Formula	Space group	Case	Functional	Remark	Result
interface between K(110) and orthorhombic perovskite-type YAlO3(010)	-	-	ML-r²SCAN+rVV10	this method failed a lab check	work of separation 1.38 J/m²
triclinic B10H10F6O	P-1	-	ML-HSE06	-	estimated band gap 5.61 eV
tetragonal pentavanadium trisilicide	I4/mcm	(100)-oriented surface	ML-r2SCAN	-	adsorption energy of S by r2SCAN -3.57 eV
cubic CsBi14As9	Fd-3m	-	ML-PBEsol	-	phonon-limited resistivity at 300 K 103 μΩ cm
La7Al3	Immm	(013) surface	ML-PBEsol	-	work function 3.00 eV
amorphous SiO2/HfO2 with an oxide layer of 75% Ag and 25% P	-	-	ML-r2SCAN	a learned potential made the glass; this method failed a lab check; the HfO2 is largely crystalline	threshold shift -0.903 V
triclinic BaSi(AsO4)2	P-1	-	ML-HSE06	-	estimated band gap 5.59 eV
Ti2GeRuSe3O5	P21/c	-	ML-r2SCAN	-	estimated band gap 0.30 eV
monoclinic Ni9O14	C2	-	ML-r²SCAN+U	without LO-TO splitting	highest zone-center phonon frequency 679 cm-1
monoclinic SrMo2O4(TaO4)2	P21/c	(010)-oriented surface	ML-r2SCAN	-	surface energy 0.62 J/m2
monoclinic InTiSe4	P2/m	-	ML-r²SCAN+rVV10	-	plasma frequency 2.41 eV
PmP2O6Br	I4/mmm	-	ML-r²SCAN+rVV10	-	hole mass 2.56 m_e
Fm-3m LaN(100) on P-3m1 AgScSe2(0001)	-	-	ML-r²SCAN+rVV10 with HSE06 band edges	-	valence offset (film less substrate) 0.13 eV
Nb3MnNi4	I4/mmm	-	ML-r2SCAN	-	shear modulus 62 GPa
monolayer BiOCl contacted by Pt3Sn(111)	-	-	ML-r²SCAN+rVV10	-	unrelaxed work of separation 0.34 J/m²
W2C(111) on a TaON(111) substrate	-	-	ML-r²SCAN+rVV10 with HSE06 band edges	this method failed a lab check	electron barrier 0.46 eV
triclinic Cr6Ge2B8PBr2	P-1	-	ML-PBEsol	-	estimated band gap 0.00 eV
SrSnO3/Ba0.5Sr0.5Hf0.25Ti0.75O3, pseudomorphic on KTaO3(001)	-	-	an ML model of a dielectric-dependent hybrid + spin-orbit coupling	this method failed a lab check	electron barrier from the first layer into the second -0.21 eV
monoclinic Hf2Ru3Ga4	C2/m	-	ML-r2SCAN	-	plasma frequency 2.54 eV
In0.625Al0.25Ga0.125As/In0.875Ga0.125As0.625P0.375, pseudomorphic on InP(110)	-	-	ML-HSE06 + spin-orbit coupling	this method failed a lab check	electron barrier from the first layer into the second -0.17 eV
rhombohedral BaSi2C	R-3m	-	ML-r²SCAN, quasi-harmonic to first order	-	mean linear thermal expansion at 300 K by r2SCAN 10.4 10⁻⁶/K
monoclinic U2As2O11	P21/c	-	ML-HSE06	-	static dielectric constant 7.9
monolayer SnS contacted by Ti3C2Cl2	-	-	ML-r²SCAN+rVV10	-	unrelaxed work of separation 0.25 J/m²
hexagonal CoCr3S6	P6322	-	ML-r2SCAN	-	mean linear thermal expansion at 300 K 11.5 ppm/K